Estimates, from a fitted model

ML-estimated band gap [eV]:
As₃N₆O₈ = 4.6
Ba₃Se₃ClI₈ = 1.9
Rb0.99K0.01Br = 7.0
Li₂ZnGe₂Se₆ = 2.3
Ba₁.₉₂Sr₀.₀₈InTaO₆ (Fm-3m) = 4.2
NdSc₂O₅ = 5.3
Mg₀.₉₃Sr₀.₀₇S = 4.9
K₂TiAs₁.₅V₀.₅O₈ (I4₁/amd) = 2.8
Ni₂W₃S₈ = 0.72
SmZnAsS = 1.5
AlCd₂AgS₄ = 2.6
Mg₂.₄Zn₀.₆As₂ = 1.6
K2SnC4O8 (C2/c) = 3.7
Nb₀.₉Sb₀.₁AgSe₂O₇ = 3.0
SiPb₂Se₀.₀₈S₃.₉₂ (P2₁/c) = 2.2
Cs₀.₁Rb₇.₉AlCu₃O₄ (P2₁2₁2₁) = 2.0
Al1.66Sb0.34Se0.03 = 1.0
Na₃AgSn₃Se₈ = 1.8
Zn₃Bi₂(OF₄)₂ = 4.2
BeIn₂S₁.₇Te₂.₃ = 1.8
Nb2AgSiS10 = 1.8
Sr2Zn0.75Ba0.25As2 = 1.2
FeWClO₄ = 2.1
La₀.₈₅Ce₀.₁₅MnS₃ = 1.2